| crystal | space group | case | method | remark | result |
|---|---|---|---|---|---|
| CdMgPbO$_4$ | P4$_1$22, No. 91 | $\mathrm{Pb_{i}}$ center | ML-DFT-HSE06 | further charges may be stable | transition level above valence band (+1/0) 2.16 eV |
| Fe$_{14}$Cr$_8$Li$_4$O$_{39}$ | Pmn2$_1$, No. 31 | - | ML-r²SCAN+U | - | bulk modulus 177 GPa |
| Ag on GaN(000-1) | - | - | ML-DFT-r2SCAN | - | interface energy 1.67 J/m² |
| NbTlOCl$_4$ | C2, No. 5 | $\mathrm{Va_{Tl}}^{0}$ center, Tl-rich | ML-r²SCAN+rVV10 | - | defect formation energy 3.08 eV |
| amorphous Zr88B4Mo8 | - | - | ML-DFT-r2SCAN | a learned potential made the glass | formation energy 0.10 eV/atom |
| MoNaKO$_4$ (110) surface | C222, No. 21 | from the bulk band edges | ML-DFT-r2SCAN | - | ionization energy 6.65 eV |
| amorphous Ge9Te85As6 | - | - | ML-r²SCAN with HSE06's shift | a learned potential made the glass; this method failed a lab check | predicted Tauc gap 0.55 eV |
| IrCo$_2$Ti$_6$ | Immm, No. 71 | - | ML-DFT-r2SCAN | - | bulk modulus 159 GPa |
| Fe$_6$Ga$_3$Al$_4$Zr | Pm-3m, No. 221 | - | ML-DFT-r2SCAN | - | bulk modulus 115 GPa |
| Co(0001) bonded to SrF$_2$(111) | - | - | ML-r²SCAN+rVV10 | this method failed a lab check | work of separation 0.50 J/m² |
| WCoLaO$_6$ | Pc, No. 7 | - | ML-r²SCAN+U | - | mean electron mass 2.12 m_e |
| Ag$_2$Ni$_2$Ca$_3$P$_4$ | P-3m1, No. 164 | - | ML-DFT-r2SCAN | - | plasma frequency 3.48 eV |
| Pm-3m YZn(100) on I4/mmm Ca4Sb2O(001) | - | - | ML-r²SCAN+rVV10 with HSE06 band edges | this method failed a lab check | electron barrier 0.23 eV |
| Hg$_3$Cd$_8$Mg$_4$S$_{15}$ | Pnna, No. 52 | - | ML-DD-RSH-CAM with spin-orbit coupling | - | predicted band gap 2.77 eV |
| Na2HgI4 | I-4 | (001) surface | ML-DFT-r2SCAN | - | ionization energy 6.70 eV |
| VScAs | I4/mmm, No. 139 | - | ML-DFT-r2SCAN | - | bulk modulus 112 GPa |